Formula  Symmetry  System  Functional  Remark  Valence band maximum below the vacuum level [eV]
magnesium gadolinium oxide (Mg3Gd4O9)  R32  (10-11) slab, from the bulk band edges  ML-HSE06  -  6.21
ordered Ga0.5Al0.5As(102) slab  I-42d  from the bulk band edges  ML-r2SCAN  -  5.37
calcium lanthanum fluoride (CaLaF5)  C2/c  (11-2) slab, from the bulk band edges  ML-HSE06  -  9.72
VHfAsO7(110) slab  P-1  from the bulk band edges  ML-r2SCAN  -  8.68
SnCu3TiTa2O12(010) slab  C2/m  from the bulk band edges  ML-r2SCAN  -  6.77
samarium titanium oxide (SmTiO3)  Pnma  (001) slab, from the bulk band edges  ML-HSE06  4f levels left out  3.54
scandium rhodium selenide (ScRhSe3)  R-3  (10-14) slab, from the bulk band edges  ML-HSE06  -  5.89
Sr2AgZnF8  P-1  (110) surface, from the bulk band edges  ML-r2SCAN  -  6.56